Output of a DFT surrogate for possibly hypothetical materials.

compound, space group, functional, remark, result
monolayer BiOBr on Ti3C2Cl2, -, ML-r²SCAN+rVV10, -, unrelaxed work of separation W_sep 0.22 J m-2
CaGd2O4, Pnma, ML-r2SCAN meta-GGA, -, average electron effective mass 1.00 m0
NbPt2 on ZnO(000-1), -, ML-r²SCAN with HSE06 band edges, this method failed a lab check, n-type SBH 0.41 eV
F-43m BeSe(110) on I4/mcm CoSn2(101), -, ML-r²SCAN+rVV10, this method failed a lab check, work of separation 0.45 J m-2
cation-ordered rock-salt Li3NbO4(100)/cubic MgSe(100) interface, -, ML-r²SCAN+rVV10, this method failed a lab check, work of separation 0.53 J m-2
CaNi, P63/mmc, ML-r²SCAN+rVV10, -, modulus of elasticity in shear 20.0 GPa
Sm4Fe2O9, P21/c, ML-r2SCAN meta-GGA, -, hole effective mass 12.4 m0
(001)-oriented magnesium dititanate surface, P21, ML-r2SCAN meta-GGA, -, surface energy 1.03 J m-2